amorphous W65Ta27Zn8 oxide by ML-r²SCAN+rVV10 (remark: a learned potential made the glass) → Young's modulus 46 GPa
a-BP (atomic ratio B:P = 92:8) by ML-DFT (r2SCAN) (remark: a learned potential made the glass; the modulus is about 15% above a fully relaxed glass's) → Young's modulus 225 GPa
NiFeZrB amorphous alloy (atomic ratio Ni:Fe:Zr:B = 35:26:13:26) by ML-DFT (r2SCAN) (remark: a learned potential made the glass; the modulus is about 15% above a fully relaxed glass's) → Young's modulus 154 GPa
a-Si–B–P–Al–O (21.5 at.% Si, 9.3 at.% B, 2.8 at.% P, 1 at.% Al and 65.4 at.% O) by ML-r²SCAN+rVV10 (remark: a learned potential made the glass) → Young's modulus 51 GPa
a-Si–La–Zn–O (23.6 at.% Si, 7.6 at.% La, 5.1 at.% Zn and 63.7 at.% O) by ML-r²SCAN+rVV10 (remark: a learned potential made the glass) → Young's modulus 70 GPa
a-AsSbTe (atomic ratio As:Sb:Te = 67:14:19) by ML-r²SCAN+rVV10 (remark: a learned potential made the glass) → Young's modulus 27 GPa
a-Si–K–Zn–O (18.5 at.% Si, 13.2 at.% K, 12.3 at.% Zn and 55.9 at.% O) by ML-r²SCAN+rVV10 (remark: a learned potential made the glass) → Young's modulus 43 GPa
a-Si–Li–Al–O (21.6 at.% Si, 9 at.% Li, 8.6 at.% Al and 60.7 at.% O) by ML-r²SCAN+rVV10 (remark: a learned potential made the glass) → Young's modulus 74 GPa